Machine-learning estimates, not calculations

Compound  Symmetry  Case  Method  Remark  Result
wurtzite ZnO  P6_3mc  complex formed by As replacing Zn and the Zn self-interstitial  ML-predicted DFT-HSE06  shallow levels aren't counted  (+5/+3) charge transition level above the VBM 0.43 eV
m-ZrO2  -  complex formed by La replacing Zr and Li replacing Zr  estimated DFT-HSE06  shallow levels aren't counted  (+1/0) charge transition level above the VBM 0.59 eV
alpha-quartz GeO2  P3_121  complex formed by Na replacing Ge and H in an interstitial position  ML-DFT-HSE06  shallow levels aren't counted  (+1/0) charge transition level above the VBM 1.09 eV
4H-SiC  -  complex formed by B replacing C and In replacing Si  ML-estimated DFT-HSE06  shallow levels aren't counted  (0/-1) charge transition level above the VBM 1.12 eV
alpha-Al2O3  R-3c  complex formed by Hf replacing Al and W replacing Al  estimated DFT-HSE06  shallow levels aren't counted  (+4/+3) charge transition level above the VBM 1.92 eV
2H-MoS2  P6_3/mmc  complex formed by As replacing Mo and Y replacing Mo  surrogate DFT-HSE06  shallow levels aren't counted  (0/-1) charge transition level above the VBM 0.2 eV
m-HfO2  -  complex formed by Al replacing Hf and Sr replacing Hf  ML-DFT-HSE06  shallow levels aren't counted  (0/-1) charge transition level above the VBM 0.8 eV
hexagonal GaN  -  complex formed by P replacing N and Y replacing Ga  estimated DFT-HSE06  shallow levels aren't counted  (+4/+1) charge transition level above the VBM 0.13 eV
alpha-quartz SiO2  P3_221  complex formed by F in an interstitial position and K in an interstitial position  ML-DFT-HSE06  shallow levels aren't counted  (+1/0) charge transition level above the VBM 0.93 eV
C  Fd-3m  vacancy of C next to interstitial N  surrogate DFT-HSE06  shallow levels aren't counted  (+2/+1) charge transition level above the VBM 0.23 eV
beta-Ga2O3  -  complex formed by Hf replacing Ga and Nb replacing Ga  ML-DFT-HSE06  shallow levels aren't counted  (+2/+1) charge transition level above the VBM 3.17 eV
h-BN  P6_3/mmc  complex formed by Na replacing B and Nb replacing B  ML-estimated DFT-HSE06  shallow levels aren't counted  (+2/+1) charge transition level above the VBM 0.66 eV
sinoite (Si2N2O)  -  complex formed by a Si-site vacancy and Cl in an interstitial position  surrogate DFT-HSE06  shallow levels aren't counted  (+2/+1) charge transition level above the VBM 0.04 eV
wurtzite AlN  P6_3mc  complex formed by C replacing N and Fe replacing Al  ML-estimated DFT-HSE06  shallow levels aren't counted  (0/-1) charge transition level above the VBM 2.21 eV
rock-salt MgO  -  complex formed by I replacing O and a Mg-site vacancy  ML-predicted DFT-HSE06  shallow levels aren't counted  (+1/-1) charge transition level above the VBM 1.8 eV
tetragonal rutile SnO2  -  complex formed by Be in an interstitial position and Mn in an interstitial position  ML-DFT-HSE06  shallow levels aren't counted  (+3/+2) charge transition level above the VBM 1.94 eV